Surrogate-model predictions

A nearest-neighbor pair of a C_i interstitial and a N atom occupying an As site in cubic GaAs was studied in ML-estimated HSE06 (remark: shallow levels aren't counted), where its (0/-1) level measured from the valence band maximum equals 1.18 eV. A complex of interstitial Na and interstitial Si in silicon was studied in ML-estimated HSE06 (remark: shallow levels aren't counted), where its thermodynamic charge transition level (+1/0) from the valence band equals 0.64 eV. Within ML-estimated r2SCAN, B in interstitial configuration in charge state -1 in LiTaO3 (R3c) (rhombohedral) is found to have a diffusion barrier of 1.39 eV. A pair made of a substitutional vanadium dopant and a substitutional Be dopant in diamond (carbon) was studied in surrogate DFT-HSE06 (remark: shallow levels aren't counted), where its ε(+1/0) − Ev equals 1.49 eV.